Estimates, from a fitted model

# ML-estimated band gap [eV]; ML-estimated enthalpy of formation [eV/atom]; ML-estimated shear modulus [GPa]
CuHgClO, 2.13, -0.64, 12.2
AgBiBr<sub>1.6</sub>I<sub>2.4</sub>, 1.85, -0.49, 7.2
Zr<sub>0.6499</sub>Ga<sub>0.0201</sub>Se<sub>2</sub>, 1.09, -1.29, 22.0
KPGeS, 2.25, -0.67, 13.1
Sr<sub>3</sub>Y<sub>2</sub>Ni<sub>3</sub>O<sub>9</sub>, 2.85, -2.68, 68
AuSb(GeS<sub>3</sub>)<sub>2</sub>, 1.88, -0.31, 15.1
SrCu<sub>2</sub>SiSe<sub>4</sub>, 2.44, -0.89, 23.9
MgIn<sub>2</sub>Se<sub>3.6</sub>S<sub>0.4</sub>, 2.05, -0.90, 17.2
CuH<sub>12</sub>C<sub>4</sub>Br<sub>2</sub>N<sub>7.99</sub>O<sub>0.01</sub>, 2.84, -0.09, 7.0
In<sub>3</sub>SiAg<sub>3</sub>Se<sub>8</sub>, 1.63, -0.49, 15.3
Ba3Hf2TiO9, 3.58, -3.61, 105
Ge0.6Sn0.4O2, 4.05, -1.96, 108
FeO0.85S0.15, 1.40, -1.29, 53
Al<sub>0.85</sub>Ga<sub>0.15</sub>As<sub>0.23</sub>Sb<sub>0.77</sub>, 1.44, -0.32, 32.6
Li<sub>3</sub>Ga<sub>3</sub>As<sub>2</sub>P<sub>2</sub>, 1.55, -0.60, 40.7
K<sub>4</sub>Ta<sub>2</sub>Zn<sub>6</sub>Se<sub>8</sub>O<sub>29</sub>, 4.47, -1.64, 19.8